ML-r²SCAN+rVV10 predicts that the Ir(001)/wurtzite-structured AlN(101̄0) interface (remark: this method failed a lab check) has an equilibrium wetting angle θ_eq of 94 deg. ML-r²SCAN+rVV10 gives Sn(100) on AlPO4(10−12) (berlinite structure) (remark: this method failed a lab check) an equilibrium wetting angle θ_eq of 123 deg.